Predictions of a model fitted to DFT for known or invented materials (not simulated directly).

formula & space group & case & method & remark & result \\
\hline
R-3c LaAlO3(01-12) on P-4m2 ZnCdTe2(112) [zincblende (110)] & - & - & ML-r2SCAN+rVV10 with HSE06 band edges & - & valence offset (film less substrate) -2.02 eV \\
SiO$_{2}$-Sc$_{2}$O$_{3}$-Y$_{2}$O$_{3}$ glass (molar ratio 78:11:11) & - & - & ML-HSE06 & a learned potential made the glass & estimated gap with tail states 5.77 eV \\
C$_{3}$H$_{5}$CuIGe$_{3}$Co & P2$_{1}$/c & - & ML-HSE06 & - & estimated band gap 1.90 eV \\
gallium antimonide/Al$_{0.9375}$In$_{0.0625}$As interface grown on InP(001) & - & - & ML-HSE06 + spin-orbit coupling & this method failed a lab check & hole barrier from the first layer into the second 1.26 eV \\
Sr$_{2}$GdCu$_{2}$NbO$_{8}$ & I4/mcm & - & ML-r2SCAN+U & - & formation energy -2.67 eV per atom \\
yttrium monoselenide/zinc telluride (110) & - & - & ML-r2SCAN with HSE06 band edges & this method failed a lab check & electron barrier 1.04 eV \\
YZr$_{3}$Zn$_{8}$ & P3m1 & - & ML-r2SCAN & - & formation energy -0.35 eV per atom \\
amorphous Zr81Bi19 oxide & - & - & ML-r2SCAN+rVV10 & a learned potential made the glass & density 6.19 g/cm³ \\
Hf$_{0.53}$Zr$_{0.47}$O$_{0.84}$N$_{0.77}$ glass & - & - & ML-r2SCAN & a learned potential made the glass & static dielectric constant 27.2 \\
PdNi3Cu2 & R3m & (11-26) surface & ML-r2SCAN & - & surface energy 1.90 J/m² \\
Sc2B2N & R-3m & (01-18) surface & ML-r2SCAN & - & surface energy 2.12 J/m² \\
CoNi$_{3}$Ga$_{4}$ & P1 & - & ML-r2SCAN & - & plasma frequency 3.43 eV \\
Sr$_{3}$Zn$_{2}$Sn$_{2}$ & P6/mmm & - & ML-r2SCAN & - & plasma frequency 2.20 eV \\
Te$_{47}$S$_{30}$Ge$_{23}$ glass & - & - & ML-r2SCAN+rVV10 & a learned potential made the glass & density 4.45 g/cm³ \\
cobalt arsenide/germanium(110) & - & - & ML-r2SCAN with HSE06 band edges & this method failed a lab check & electron barrier 0.54 eV \\
In$_{0.1875}$Al$_{0.6875}$Ga$_{0.125}$N/Ga$_{0.875}$Al$_{0.125}$N interface grown on AlN(0001) & - & - & ML-HSE06 + spin-orbit coupling & this method failed a lab check & hole barrier from the first layer into the second -0.17 eV \\
Li$_{2}$TlBi & Fm-3m & (111)-oriented surface, from the bulk band edges & ML-HSE06 & - & ionization energy 3.59 eV \\
HgGeN$_{2}$ & Pna2$_{1}$ & - & ML-HSE06 with spin-orbit coupling where it matters, over all directions & - & electron effective mass 0.131 electron masses \\
Ta$_{3}$MgPt$_{8}$ & R3m & - & ML-r2SCAN & - & plasma frequency 3.17 eV \\
amorphous Al69Si23Zr8 oxynitride with 50% N & - & - & ML-r2SCAN+rVV10 & a learned potential made the glass & formation energy -2.20 eV/atom \\
MgSnAsP & I2$_{1}$2$_{1}$2$_{1}$ & Nb incorporated on the Sn sublattice & ML-r2SCAN+rVV10 with HSE06 band edges & further charges may be stable & transition level above valence band (+1/0) 0.75 eV \\
BiSbS$_{3}$ & P2/m & $\mathrm{V_{S}}$ migration, ion charge: -2, path: the easiest & ML-HSE06 on a learned potential's paths & - & migration barrier 0.79 eV \\
amorphous Ga60Ni40 oxide & - & - & ML-r2SCAN+rVV10 & a learned potential made the glass & density 5.31 g/cm³ \\
LaYMo$_{2}$O$_{8}$ & I-4 & - & ML-r2SCAN+U & - & estimated band gap 1.29 eV \\
Ni$_{3}$Hf/a-Al$_{2}$O$_{3}$ interface & - & - & ML-r2SCAN & a learned potential made the glass; this method failed a lab check & effective work function 4.10 eV \\
copper & - & isolated Te impurity & ML-r2SCAN & - & heat of solution from its element 1.29 eV \\
In0.5Ga0.5As0.25P0.75/AlAs0.5625P0.4375 on GaAs(110) & - & - & ML-HSE06 + spin-orbit coupling & this method failed a lab check & hole barrier from the first layer into the second 0.45 eV \\
DyAlO3 & Pnma & - & ML-r2SCAN & - & electronic permittivity 3.86 \\
Mg$_{3}$PbF$_{8}$ & I4/mmm & - & ML-r2SCAN+rVV10 & - & shear modulus 44.7 GPa \\
amorphous Fe87B7Ni6 & - & - & ML-r2SCAN & a learned potential made the glass & density 7.61 g/cm³ \\
Zn0.6875Mg0.3125Se/In0.375Al0.25Ga0.375As0.5625P0.4375 on In0.9375Ga0.0625P(110) & - & - & ML-HSE06 + spin-orbit coupling & this method failed a lab check & hole barrier from the first layer into the second -0.96 eV \\
HfIr$_{3}$(100)/lithium selenide (111) & - & - & ML-r2SCAN+rVV10 & this method failed a lab check & work of separation 1.29 J/m² \\